ML estimates for known or invented materials:

formula & symmetry & theory & remark & result \\
\hline
TaGe2/GaN (0001) interface & - & ML-r2SCAN with HSE06 band edges & this method failed a lab check & Schottky barrier to the conduction band 1.2 eV \\
BiNi2Cu2Au2ZnSn2 & I4/mmm & ML-DFT-r2SCAN & - & ΔEf 0.0 eV atom⁻¹ \\